Neural-network predictions for possibly hypothetical materials:

monolayer PtTe2 on Pt(110) by ML-r2SCAN+rVV10 → work of separation without relaxation 2.2 J m-2
monolayer HfSe2 on Pt(111) by ML-r2SCAN+rVV10 → work of separation without relaxation 1.1 J m-2
monolayer phosphorene on TaSe2 by ML-r2SCAN+rVV10 → work of separation without relaxation 0.3 J m-2
1L-WSi₂N₄/Pd (110) interface by ML-r2SCAN+rVV10 → work of separation without relaxation 0.8 J m-2
1L-PtS₂/AuAl₂ (111) interface by ML-r2SCAN+rVV10 → work of separation without relaxation 1.1 J m-2
1L-SnS₂/Al (100) interface by ML-r2SCAN+rVV10 → work of separation without relaxation 7.5 J m-2
monolayer ZrNCl on RhTe2 by ML-r2SCAN+rVV10 → work of separation without relaxation 0.2 J m-2
1L-PtSe₂/Sn (101) interface by ML-r2SCAN+rVV10 → work of separation without relaxation 0.5 J m-2
1L-PtS₂/Ti (10-11) interface by ML-r2SCAN+rVV10 → work of separation without relaxation 6.6 J m-2
1L-WSSe (Se side down)/ZrSiTe interface by ML-r2SCAN+rVV10 → work of separation without relaxation 0.3 J m-2
1L-MoSi₂N₄/Ga (010) interface by ML-r2SCAN+rVV10 → work of separation without relaxation 0.3 J m-2
1L-PtTe₂/VS₂ interface by ML-r2SCAN+rVV10 → work of separation without relaxation 0.3 J m-2
monolayer BiOI on NiTe2 by ML-r2SCAN+rVV10 → work of separation without relaxation 0.2 J m-2
1L-phosphorene/TaS₂ interface by ML-r2SCAN+rVV10 → work of separation without relaxation 0.3 J m-2
1L-GaS/Al (111) interface by ML-r2SCAN+rVV10 → work of separation without relaxation 0.3 J m-2
monolayer MoSSe (Se side down) on NbSe2 by ML-r2SCAN+rVV10 → work of separation without relaxation 0.3 J m-2
1L-MoSi₂N₄/Cd (0001) interface by ML-r2SCAN+rVV10 → work of separation without relaxation 0.4 J m-2
1L-GaS/Hf (10-10) interface by ML-r2SCAN+rVV10 → work of separation without relaxation 6.1 J m-2
1L-SnSe₂/Co (10-10) interface by ML-r2SCAN+rVV10 → work of separation without relaxation 4.9 J m-2
1L-WS₂/IrO₂ (110) interface by ML-r2SCAN+rVV10 → work of separation without relaxation 0.5 J m-2
1L-ZrNCl/Os (0001) interface by ML-r2SCAN+rVV10 → work of separation without relaxation 0.4 J m-2
monolayer HfSe2 on ZrSiS by ML-r2SCAN+rVV10 → work of separation without relaxation 0.3 J m-2
monolayer GeS on Fe(110) by ML-r2SCAN+rVV10 → work of separation without relaxation 3.3 J m-2
1L-GaTe/Ni (110) interface by ML-r2SCAN+rVV10 → work of separation without relaxation 1.4 J m-2
1L-WSe₂/RuO₂ (110) interface by ML-r2SCAN+rVV10 → work of separation without relaxation 0.4 J m-2
1L-GaS/Bi (01-12) interface by ML-r2SCAN+rVV10 → work of separation without relaxation 0.3 J m-2
1L-PtSe₂/CoSi₂ (110) interface by ML-r2SCAN+rVV10 → work of separation without relaxation 1.0 J m-2
1L-phosphorene/NiAl (110) interface by ML-r2SCAN+rVV10 → work of separation without relaxation 1.5 J m-2
monolayer ZrS3 on PdBi2 by ML-r2SCAN+rVV10 → work of separation without relaxation 0.4 J m-2
1L-SnS/NiSi₂ (110) interface by ML-r2SCAN+rVV10 → work of separation without relaxation 0.6 J m-2
monolayer MoSe2 on ZrSiS by ML-r2SCAN+rVV10 → work of separation without relaxation 0.3 J m-2
1L-WSe₂/HfTe₂ interface by ML-r2SCAN+rVV10 → work of separation without relaxation 0.3 J m-2